Formula & Symmetry & Method & Energy of formation [eV per atom] \\
\hline
F1 Ge1 O1 Tl1 & No. 33 & ML-HSEsol & -1.5 \\